Estimates, from a fitted model

For each compound: ML-estimated static relative permittivity; ML-estimated fundamental band gap [eV]; ML-estimated formation energy [eV/atom]; ML-estimated highest Raman-active frequency [cm⁻¹]; ML-estimated thermal conductivity [W/(m K)]
ScI2.1Br0.9, 7.6 2.99 -1.6 260 1.31
Cu4B6O13, 6.4 3.67 -2.1 1227 11.9
Zn2P2Ag10CCl2O11, 9.8 2.55 -1.1 1152 0.63
Ca3LaNb3O12, 34.1 4.27 -3.3 841 1.30
Br2GeIRb, 13.2 2.23 -1.1 204 0.448
Pr2MnCoO6, 18.1 1.22 -2.8 627 2.59
CaCu3Zr4O12, 45.4 2.10 -2.9 738 2.85
BaCa3O4 [Fm-3m], 17.2 5.51 -3.2 397 4.53
Ba2TiBr2O3, 11.2 3.69 -3.1 812 1.73
K2NdTi2NbO9, 63 3.31 -3.1 868 1.59
AgYb(SO4)2, 8.6 3.28 -2.0 1243 2.35
Al0.97Fe0.03HO2, 8.7 4.55 -2.6 2114 10.3
GaBiSe2, 29.0 0.49 -0.51 218 1.00
Na2Dy4MnFeO10, 17.2 1.90 -3.0 694 2.13
TlMo2GaO8 [P-3m1], 9.6 3.75 -1.9 970 2.12
Mg3Tl2Cr10Ni3S22, 13.6 0.79 -0.9 403 1.71